Surrogate-model predictions

Calculations on Rh2P(110) grown on monoclinic MoO2(100) with ML-r2SCAN+rVV10 yield a work of separation per unit area of 1.5 J/m².

With ML-r2SCAN+rVV10, we obtain for V(100) grown on Pd7Se4(010) a work of separation per unit area of 4.29 J/m².

Calculations on P4mm PbTiO3(100) on I4/mmm Tb2O2Te(103) with ML-r2SCAN+rVV10 yield a work of separation per unit area of 1.73 J/m².

With ML-r2SCAN+rVV10, we obtain for KCl(110) covered by Rh(001) (remark: this method failed a lab check: a work of adhesion's change between two substrates) an interface separation energy of 0.7 J/m².

Calculations on Cr3C2(001) grown on AlInAs2(001) [zincblende (100)] with ML-r2SCAN+rVV10 (remark: this method failed a lab check: work of separation) yield a work of separation per unit area of 2.08 J/m².

Calculations on ScAs(100) grown on BaSrTi2O6(110) [perovskite (100)] with ML-r2SCAN+rVV10 (remark: this method failed a lab check: work of separation) yield a work of separation per unit area of 1.79 J/m².

With ML-r2SCAN+rVV10, we obtain for TiN(100) grown on Bi(0001) a work of separation per unit area of 0.62 J/m².

Calculations on Ti8C5(0001) grown on Si(111) with ML-r2SCAN+rVV10 (remark: this method failed a lab check: work of separation) yield a work of separation per unit area of 4.14 J/m².

Calculations on Pnma CaH2(011) on Pnma NdScO3(001) with ML-r2SCAN+rVV10 yield a work of separation per unit area of 1.83 J/m².

With ML-r2SCAN+rVV10, we obtain for InSb(110) grown on Cu2CdSnTe4(001) a work of separation per unit area of 0.37 J/m².

Calculations on HfSi2(010) grown on Ta2Se3(10-1) with ML-r2SCAN+rVV10 yield a work of separation per unit area of 1.71 J/m².

Calculations on Fm-3m Rh(110) on P63/mmc ZrNi3(10-11) with ML-r2SCAN+rVV10 yield a work of separation per unit area of 5.26 J/m².

Calculations on NbAs(001) grown on In(101) with ML-r2SCAN+rVV10 yield a work of separation per unit area of 3.01 J/m².

Calculations on β-Co(110) grown on BaNbO3(110) with ML-r2SCAN+rVV10 yield a work of separation per unit area of 1.96 J/m².

Calculations on Ag2F(10-10) grown on NiSi(001) with ML-r2SCAN+rVV10 yield a work of separation per unit area of 2.08 J/m².

With ML-r2SCAN+rVV10, we obtain for P4/mmm CoPt(101) on P4/mmm CuAu(110) a work of separation per unit area of 3.03 J/m².